- amorphous germanium-tellurium (42 at.% Ge and 58 at.% Te): ML-r²SCAN+D3 (remark: a learned potential made the glass) estimated Eg excluding tail states 0.9 eV
- MgVO3 (space group P-1, #2): ML-hybrid DFT (HSE06) ε_inf 4.4
- CsInMo2O8 (space group P2/c, #13): ML-DFT (r2SCAN) shear modulus of elasticity 21 GPa
- SmYHgIn (space group F-43m, #216), neutral Sm vacancy, Sm-rich: ML-DFT (r2SCAN) defect formation enthalpy ΔHf 1.6 eV
- GaCrBr6 (space group Fm-3m, #225): ML-r²SCAN+U average electron effective mass 1.2 m_e
- crystalline Hf3CaTi4/a-HfSiO4 gate stack, with 4.5 interfacial O atoms per nm²: ML-DFT (r2SCAN) (remark: a learned potential made the glass) unrelaxed work of separation 2.4 J m⁻²
- ScBeCCl (space group P63/mmc): ML-DFT (r2SCAN) mh* 1.0 m_e
- Pb3Tc/a-ZrO2 gate stack: ML-DFT (r2SCAN) (remark: a learned potential made the glass) unrelaxed work of separation 0.3 J m⁻²
- Ca2AgSb (space group Fm-3m, #225): ML-r²SCAN and r²SCAN+rVV10 static dielectric constant ε0 44
- CsCuPaSe3 (space group P212121, #19), (013) slab, from the bulk band edges: ML-hybrid DFT (HSE06) IP 4.5 eV
- DyAuGa (space group P-62m, #189): ML-DFT (r2SCAN) heat of formation -0.9 eV per atom
- amorphous germanium-tellurium-selenium (30 at.% Ge, 56 at.% Te and 14 at.% Se): ML-hybrid DFT (HSE06) (remark: a learned potential made the glass) estimated Eg excluding tail states 1.4 eV